Estimates, from a fitted model

compound | ML-estimated volume per atom [Å^3]
BaCrO₄Y is 13.69
Rb₂Se₆Si₂Zn is 28.8
K₂O₆SSe₂ is 17.26
Ca₁₄Cu₂Ga₄O₇ is 20.7
Bi₆CdNaO₁₃P is 15.30
In₀.₉Ga₀.₁N is 14.98
CoSiH₆C₂I₃O is 18.23
I₃La₃Mn₁₀O₁₃ is 16.24
As₄Li₂O₁₂Zn is 11.81
Cd₂H₂Ni₂O₁₁Se₂ is 11.73
CsH₄Na₆O₃S is 16.71
Ca₀.₃₂Eu₀.₆₈S is 25.6
BBr3C6H4O2Se is 15.68
CdW4C4N6O2 is 14.34
RhSiTi is 14.30
IrPd₀.₀₁Rh₁.₉₉ is 13.86
IrNaSi is 17.74
Ge₃In₈Rb₄Se₈ is 31.0
FGe₂K₂O₆Sc is 14.81
F₆K₂LiY is 14.59
C₂CsO₆Sm is 14.92
CeOS is 18.22
Bi₂CeNa₃ is 30.0
BaNi2VO11 is 14.46